Ag1 F6 Mg1 Y1 [P42nm], Zr replacing Y (ZrY)
functional: ML-r2SCAN with HSE06 band edges
remark: further charges may be stable
acceptor ionization energy (0/-): 4.59 eV